Task: estimate the ML-DFT-r2SCAN result for tetragonal Er₂CrPt₄Ge₃ in #115.
Answer: atomization energy per atom 5.57 eV/atom

Task: estimate the ML-DFT-r2SCAN result for hexagonal NdNiAl in #189.
Answer: atomization energy per atom 4.61 eV/atom

Task: estimate the ML-r2SCAN+rVV10 result for orthorhombic Cu₈Cd₄Mg₃RhTe₈Se₈ in #44.
Answer: atomization energy per atom 3.25 eV/atom

Q: What does ML-DFT-r2SCAN give for orthorhombic Ca₃Mg₄Pt₂ in #70?
A: The atomization energy per atom is 3.24 eV/atom.

Q: What does ML-r2SCAN+rVV10 give for monoclinic Cs₂CdAs₈ in #15?
A: The atomization energy per atom is 2.79 eV/atom.

Task: estimate the ML-DFT-r2SCAN result for ScAg6Bi4 in P-6m2.
Answer: atomization energy per atom 2.74 eV/atom

Task: estimate the ML-DFT-r2SCAN result for Ag4Mg in P213.
Answer: atomization energy per atom 2.71 eV/atom

Task: estimate the ML-DFT-r2SCAN result for monoclinic CrHfSe₄ in #12.
Answer: atomization energy per atom 4.39 eV/atom